Provenance: each value below was estimated by a machine-learned model emulating the named method, and none was calculated or measured. Some random noise has been added.

ML-HSE06 neutral-pair binding energy for the nearest-neighbour configuration of the O vacancy and a single H atom replacing O in Sc2O3: 1.8 eV.
In the case of diamond with an interstitial N atom sitting right next to interstitial Zn (remark: all defects neutral), the defect-defect binding energy from ML-HSE06 is 5.59 eV.
Property: binding energy (neutral pair relative to its separate neutral parts, positive if bound); system: the nearest-neighbour configuration of the Al-on-W substitution and interstitial Fe in bulk 2H-WS2; ML-HSE06 value: 0.8 eV.
The value we adopt for the ML-HSE06 neutral-pair binding energy of one W atom in place of a host Ge atom and an extra Co atom between lattice sites in adjacent positions in the quartz-type GeO2 lattice is 3.1 eV.
ML-HSE06 | a vacancy on the Ge sublattice and Ni on the Ge sublattice in adjacent positions in the quartz-type GeO2 lattice | neutral complex binding energy | 2.66 eV
Next is a complex of a single Nb adatom and the P_S substitutional defect at nearest-neighbour separation in monolayer WS2, where ML-HSE06 puts the pair dissociation energy (energy needed to split the neutral pair into isolated neutral defects) at about 1.7 eV.
System: the first-neighbour pair formed by one F atom in an interstitial position and one Br atom in place of a host O atom in SnO (P4/nmm); functional: ML-HSE06; pairing energy (isolated neutral defects minus neutral pair, positive if bound): 0.84 eV.
Density functional theory with ML-HSE06 puts the pairwise binding energy for the Ti interstitial in the first coordination shell of Pt occupying one Si site in SiC (P63mc) (remark: all defects neutral) at 4.2 eV.
The ML-HSE06 prediction for the association energy (energy released on pairing, with all species neutral) of a vacancy on the O sublattice with P occupying one O site as its nearest neighbour in Y2O3 (Ia-3) is about 4.8 eV.
Based on ML-HSE06, the defect-pair binding energy for Hf0.5Zr0.5O2 in hafnia's polar orthorhombic form, with Hf and Zr in alternate (001) planes containing the Si-on-O substitution and P on the Hf sublattice as nearest neighbours (remark: all defects neutral) is estimated at about 6.0 eV.
